# Learned estimates of DFT results (not first-principles results)

With ML-r²SCAN+U, we obtain for Ba₂AlVO₅ (Ima2, no. 46) (at 300 K) a κL (isotopically pure) of 3.5 W/mK.
With ML-r²SCAN, we obtain for a neutral O vacancy in In₂SnO₅ (I4₁/amd, no. 141) (O-rich) a formation energy of 2.93 eV.
Calculations on Ca₃NiSi₃ (C2/m, no. 12) with ML-r²SCAN yield a modulus of rigidity of 41.7 GPa.
Calculations on a SrSnO₃/Sr₀.₅Ca₀.₅Zr₀.₅Hf₀.₅O₃ heterostructure, coherently strained to (001)-oriented SrHf₀.₂₅Ti₀.₇₅O₃ with an ML model of a dielectric-dependent hybrid with spin–orbit coupling (remark: this method failed a lab check) yield a conduction band offset of Sr₀.₅Ca₀.₅Zr₀.₅Hf₀.₅O₃ with respect to SrSnO₃ of 1.97 eV.
With ML-r²SCAN+rVV10 with HSE06 band edges, we obtain for a cubic CaO(100)/cubic Si(110) heterostructure, fit 3 a valence band offset of CaO with respect to Si of -2.81 eV.
Calculations on a substitutional N impurity at the Se site in Mg₃ZnCu₈Sn₄Se₈S₈ (P-1, no. 2) (in the growth that favours it most) with ML-r²SCAN with HSE06 band edges (remark: further charges may be stable) yield a midgap formation energy of 2.81 eV.
With ML-HSE06 with spin–orbit coupling, we obtain for an In₀.₄₃₇₅Ga₀.₅₆₂₅As₀.₉₃₇₅Sb₀.₀₆₂₅/In₀.₁₈₇₅Al₀.₈₁₂₅As heterostructure, coherently strained to (001)-oriented InP (remark: this method failed a lab check) a conduction band offset of In₀.₁₈₇₅Al₀.₈₁₂₅As with respect to In₀.₄₃₇₅Ga₀.₅₆₂₅As₀.₉₃₇₅Sb₀.₀₆₂₅ of 0.76 eV.
With ML-r²SCAN, we obtain for a dilute Ca dopant in body-centered cubic Li a heat of solution ΔH_sol from the pure element of 0.62 eV.
With ML-r²SCAN+rVV10 with HSE06 band edges, we obtain for an α-GaF₃(01-12)/tetragonal BaWO₄(101) heterostructure a valence band offset of GaF₃ with respect to BaWO₄ of -5.21 eV.
Calculations on the (001) face of La₃IrSi₃ (C2/m, no. 12) with an ML model of the study of adsorption in HSE06+D4 (starting from r²SCAN's structures) yield an E_ads(H) from HSE06+D4 of -0.71 eV.
With ML-r²SCAN, we obtain for Ti3Bi on amorphous ZrO2 (remark: a learned potential made the glass; this method failed a lab check) an effective gate work function φm,eff of 3.72 eV.
Calculations on BaAu₆Al₄ (P1, no. 1) with ML-r²SCAN yield a B0 of 90 GPa.
Calculations on a rhombohedral KErTe₂(0001)/monoclinic BiScO₃(010) heterostructure with ML-r²SCAN+rVV10 with HSE06 band edges (remark: 4f levels left out) yield a valence band offset of KErTe₂ with respect to BiScO₃ of 3.06 eV.
With ML-r²SCAN, we obtain for Mn₆Sc₂S₉ (P-31m, no. 162) a modulus of rigidity of 41.0 GPa.
Calculations on Mg5ZnSb3 (P63/mcm) with ML-GGA-PBEsol yield a modulus of rigidity of 14.8 GPa.
Calculations on a-As₁₈Sc₂₂Ge₉S₅₁ with an ML model of a learned potential yield a density of 3.27 g cm⁻³.
Calculations on W(110)/LaOBr(001) with ML-r²SCAN+rVV10 with HSE06 band edges yield an n-SBH of 1.36 eV.
Calculations on a two-layer AlSnSe₃ slab with ML-r²SCAN+rVV10 (remark: this method failed a lab check) yield a work of adhesion of 0.275 J/m2.
With ML-r²SCAN+rVV10, we obtain for a-Al₀.₆₂B₀.₃₈O₀.₆₂₉N₀.₅₈₁ (remark: a learned potential made the glass) a density of 2.76 g cm⁻³.
Calculations on interstitial Rb diffusion in KRbSe (P4/nmm, no. 129) (ion charge: 1, path: the easiest) with ML-r²SCAN+rVV10 on a learned potential's paths yield a migration barrier of 0.19 eV.
Calculations on the ScRe₂/c-BN(110) interface with ML-r²SCAN with HSE06 band edges (remark: this method failed a lab check) yield an n-SBH of 2.90 eV.
Calculations on Nb₃Co₃Sn₂Pd₁₆ (P6₃mc, no. 186) with ML-r²SCAN yield a plasma frequency of 2.12 eV.
With ML-r²SCAN, we obtain for CaAu₂SnS₄ (I222, no. 23) an electronic contribution to the dielectric constant from r2SCAN of 6.13.
Calculations on K₂CuP₃S₉ (P2₁/c, no. 14) with ML-HSE06 with spin-orbit coupling where it matters, over all directions yield an electron effective mass m* of 3.2 m₀.